Surrogate-model predictions

tetragonal ThCl<sub>4</sub> (101)/cubic K<sub>2</sub>Te (110) / ML-estimated r²SCAN+rVV10 / work of separation: 0.39 J/m²
tetragonal BaSrTi<sub>2</sub>O<sub>6</sub> (100) [perovskite (110)]/orthorhombic CaTiO<sub>3</sub> (001) / ML-estimated r²SCAN+rVV10 / work of separation: 1.33 J/m²